Estimates, from a fitted model

Columns: ML-estimated fundamental band gap [eV]; ML-estimated highest optical phonon frequency [cm⁻¹]; ML-estimated shear modulus [GPa]; ML-estimated average volume per atom [Å³ per atom]; ML-estimated melting point [K]
LiLu2Se4Cu (I-42d) | 1.88, 270, 27, 22.4, 1473
In0.92Cs0.08TeBr | 2.12, 230, 8, 35.6, 828
RuTe1.9Se0.1 (Pa-3, #205) | 0.35, 250, 80, 21.5, 1661
NaTa3(SbO3)4 | 3.29, 870, 38, 15.28, 1373
Cu0.42Bi2Se2.25O0.75 | 0.53, 390, 22, 23.9, 964
NaCaGaO3 | 4.69, 710, 33, 14.01, 1602
Er2Zn3P4S16 (Pbcn, #60) | 2.87, 590, 18, 22.4, 1104
Cs0.25Rb1.75Hg3Sn2S8 | 2.49, 390, 11, 28.3, 907
In1.95Al0.05O3 | 3.35, 670, 65, 12.78, 2036
YbSb1.9P0.1S4 | 1.23, 390, 17, 24.5, 1065
K2ZnBi3O3F7 | 3.95, 620, 25, 15.76, 1001
K2Eu3Ge2S8 | 2.12, 380, 16, 26.1, 1286
SrGe0.4Si0.6O3 | 5.63, 1000, 51, 14.35, 1787
Cs2SmAg3Te4 | 1.49, 170, 13, 33.7, 1208
AuSi2 | 0.85, 440, 49, 17.73, 1078
TbAg5W4O16 | 2.99, 900, 26, 13.60, 1157
KAlGe2Se6 | 2.40, 400, 13, 27.2, 930
Si2Se3 (P-31c, #163) | 2.53, 590, 12, 25.5, 850
Ca0.95Zn0.05TiO3 | 3.33, 790, 100, 11.19, 2132
Ca2PtCuO4 | 1.10, 620, 54, 12.32, 1612
ZnMnSe0.95S0.05O6 (P-31c, #163) | 2.50, 780, 59, 10.62, 1066
Mg0.9Y0.1O (P63mc, #186) | 7.08, 620, 100, 10.01, 2364
PbS0.9Se0.1 | 0.45, 95, 29, 26.4, 1286
Sr2CO4 | 6.16, 1500, 27, 14.51, 1752